Machine-learning estimates, not calculations

According to surrogate HSE06, a substitutional silicon impurity at the tin site paired with a substitutional niobium impurity at the tin site in rutile tin(IV) oxide in P4₂/mnm (remark: shallow levels aren't counted) has a (+1/+2) thermodynamic transition level below the conduction band edge of 2.62 eV.
According to surrogate HSE06, the lithium interstitial paired with a substitutional sulfur impurity at the carbon site in 4H-carborundum has a complex binding energy (neutral pair from neutral constituents, > 0 is attractive) of 1.13 eV.
According to ML-HSE06, a substitutional gallium impurity at the hafnium site paired with a substitutional barium impurity at the hafnium site in ordered Hf₀.₅Zr₀.₅O₂ in Pc (ordered alloy) (remark: shallow levels aren't counted) has a (-3/-1) thermodynamic transition level above the valence band edge of 2.04 eV.
According to surrogate HSE06, F on O's site next to interstitial N in α-quartz SiO2 in P3221 has a complex binding energy (F_O⁺¹ + Nᵢ⁺² -> (F_O–Nᵢ)⁺³, > 0 is attractive) of -1.54 eV.